Surrogate-model predictions

* wurtzite GaN (space group P63mc), S on N's site next to W on Ga's site: surrogate HSE06 energy released by the reaction S_N(+1) + W_Ga(0) + e⁻ → S_N–W_Ga(0) 0.49 eV
* wurtzite AlN (space group P63mc), As on N's site next to Li on Al's site: ML-estimated HSE06 binding energy, neutral complex from neutral partners 2.94 eV
* 4H-SiC, nearest-neighbor pair of substitutional strontium on the carbon sublattice and boron replacing a carbon atom: ML-estimated HSE06 pair binding energy for a Fermi level at the valence band's top 1.15 eV
* bulk hexagonal BN, Fe atom at an interstitial site next to a H atom at an interstitial site: ML-estimated HSE06 (remark: shallow levels aren't counted) thermodynamic 0/-1 level above the valence band 5.16 eV
* sapphire (Al2O3), Sb on Al's site next to interstitial K: ML-predicted HSE06 (remark: shallow levels aren't counted) depth of the +1/-1 level below the CBM 1.75 eV
* 2H-WS2 (space group P63/mmc), first-neighbour pair formed by the Mo_W substitutional defect and one Li atom in place of a host W atom: ML-HSE06 pair binding energy at total charge -3 -0.13 eV
* diamond-cubic Ge, first-neighbour pair formed by the Na_i defect and S occupying one Ge site: surrogate HSE06 binding energy for S_Ge(0) + Na_i(+1) + 2 e⁻ → S_Ge–Na_i(-1) 0.68 eV
* monoclinic ZrO2, Al_i [+1]: ML-r2SCAN migration barrier 2.5 eV
* monoclinic HfO2, nearest-neighbour pair of Y at a site normally held by Hf and one Co atom in an interstitial position: ML-predicted HSE06 (remark: shallow levels aren't counted) +2/+1 level, VBM-referenced 1.57 eV
* rhombohedral LaAlO3 (space group R-3c), nearest-neighbour pair of F occupying one O site and substitutional As on the Al site: ML-estimated HSE06 (remark: shallow levels aren't counted) +1/-1 ionization level above the VBM 4.53 eV
* bixbyite In2O3, substitutional Nb on the In sublattice next to interstitial F: ML-estimated HSE06 (remark: shallow levels aren't counted) transition level above valence band (+2/+1) 0.3 eV
* Hf0.5Zr0.5O2 in hafnia's polar orthorhombic form, with Hf and Zr in alternate (001) planes, complex of Re at a site normally held by Hf and interstitial Cr at nearest-neighbour separation: surrogate HSE06 association energy for Re_Hf(-1) + Cr_i(0) → Re_Hf–Cr_i(-1) 1.19 eV
* YOF, Ta_Y–V_Y pair in the -2 charge state, rhombohedral: ML-predicted r2SCAN diffusion barrier 3.41 eV
* ZB GaAs, Co_i-N_i complex: estimated HSE06 energy lowering upon pairing, Co_i(+1) + N_i(-1) → Co_i–N_i(0) 0.96 eV
* zinc-blende SiGe, nearest-neighbour configuration of the F interstitial and one O atom in an interstitial position, an ordered alloy: ML-HSE06 fixed-charge binding energy (q = -1) 0.48 eV
* fcc Ir, interstitial B atoms: surrogate r2SCAN long-range migration barrier 1.4 eV
* zinc-blende InP (space group F-43m), nearest-neighbour configuration of B at a site normally held by In and Ga occupying one P site: ML-predicted HSE06 binding energy evaluated at the conduction band's bottom 0.35 eV
* beta-Ga2O3 (space group C2/m), Na substituting for Ga adjacent to a single Ga interstitial: ML-estimated HSE06 stabilization energy of the pair in Na_Ga(0) + Ga_i(+3) → Na_Ga–Ga_i(+3) 1.72 eV
* α-quartz SiO2, C on the O site paired with an extra, interstitial Li atom: ML-HSE06 binding energy (positive if they attract) (C_O(+1) + Li_i(+1) → C_O–Li_i(+2)) -0.46 eV
* CaF2 (space group Fm-3m), N substituting for F and a vacancy left by a missing Ca atom on neighbouring sites: estimated HSE06 binding energy of the complex formed via N_F(+1) + v_Ca(-2) → N_F–v_Ca(-1) 1.98 eV
* bulk 2H-MoS2, substitutional Zn on the Mo site as a nearest neighbour of Ti at a site normally held by Mo: surrogate HSE06 complex binding energy with E_F at the conduction band's bottom -1.56 eV
* cubic diamond (C), Al-on-C substitution directly beside the Cl_C substitutional defect: surrogate HSE06 (remark: shallow levels aren't counted) ε(+1/0) above the valence band maximum 3.17 eV